Estimated by a model fitted to DFT

CoAl(110) on CaWO4(112) (scheelite structure) / ML-estimated r2SCAN+rVV10 (remark: this method failed a lab check: a work of adhesion's change between two substrates) / ideal work of separation: 0.8 J/m²